# Surrogate-model predictions for known or invented materials

[ML-r2SCAN] PtCo3Mg2 (space group P6_3/mmc): C12 = 105 GPa
[ML-r2SCAN] Ti5Nb2Rh (space group Fmm2): C12 = 116 GPa
[ML-r2SCAN] Ta3SC2 (space group P6_3/mmc): C12 = 154 GPa
[ML-r2SCAN] CuIr4Nd2Ge3 (space group P-4m2): C12 = 136 GPa
[ML-r2SCAN] FeV6Ge2 (space group P-62m): C12 = 98 GPa
[ML-r2SCAN] Nb2TiF9 (space group R-3m): C12 = 43 GPa
[ML-r2SCAN] Pd8Sn (space group I4/mmm): C12 = 112 GPa
[ML-r2SCAN] RhZn2Ga (space group Cmme): C12 = 114 GPa
[ML-r2SCAN+U and HSE06] huntite-type gadolinium gallium borate: C12 = 188 GPa
[ML-r2SCAN+rVV10] Bi7Te10 (space group P-3): C12 = 17 GPa
[ML-r2SCAN+U] Sr3CaPu2Mn2O12 (space group P21/c): C12 = 107 GPa
[ML-r2SCAN] Bi2Ni2Pr (space group P4/nmm): C12 = 70 GPa
[ML-r2SCAN] CoCaLa (space group P4/nmm): C12 = 19 GPa
[ML-r2SCAN] Sc4Ni7Ga6 (space group Im-3m): C12 = 89 GPa
[ML-r2SCAN] Hf6MnAl2 (space group C2/m): C12 = 80 GPa
[ML-r2SCAN] PdRuAlSi2 (space group I-4m2): C12 = 147 GPa
[ML-r2SCAN] MoCr2 (space group Fd-3m): C12 = 222 GPa
[ML-r2SCAN] Ir2Ru2O7 (space group Fd-3m): C12 = 191 GPa
[ML-r2SCAN] Al16PdTi2 (space group R3m): C12 = 70 GPa
[ML-r2SCAN] Ca2MnPt3Sb4 (space group P-4m2): C12 = 67 GPa
[ML-r2SCAN] RuNi4Ba (space group Pmma): C12 = 72 GPa
[ML-r2SCAN] RuSc2B2 (space group P4/mnc): C12 = 85 GPa
[ML-r2SCAN+rVV10] Ti2GeSeS5 (space group P6_3mc): C12 = 36 GPa
[ML-r2SCAN] CuRu4Ta3 (space group P3m1): C12 = 198 GPa